Machine-learning estimates, not calculations

With ML-HSE06, we obtain for a complex of H at an interstitial site and substitutional Sr on the Si site at nearest-neighbour separation in α-quartz SiO2 (space group P3221) a binding energy (positive if they attract) (Sr_Si(-2) + H_i(-1) → Sr_Si–H_i(-3)) of -0.98 eV. With ML-predicted HSE06, we obtain for S on the Si sublattice adjacent to the As-on-C substitution in 4H-SiC a binding energy associated with As_C(+1) + S_Si(+2) → As_C–S_Si(+3) of -0.99 eV.